Machine-learning estimates, not calculations

When diffusing P interstitials carrying total charge +3 in Al2O3 (θ-phase) is calculated with ML-estimated r2SCAN, the hopping barrier for long-range diffusion is 1.84 eV.
We ran surrogate HSE06 on a Co_i interstitial beside substitutional tantalum on the hafnium sublattice in monoclinic HfO2 and found that its binding energy of the -2 complex is 0.32 eV.
We ran ML-predicted HSE06 on P at a C site next to substitutional Sb on the Si sublattice in 4H-SiC and found that its binding energy evaluated at the conduction band's bottom is 0.18 eV.
We ran surrogate HSE06 on Ca on Zr's site next to Li on Zr's site in monoclinic ZrO2 and found that its pair binding energy for a Fermi level at the conduction band's bottom is -0.87 eV.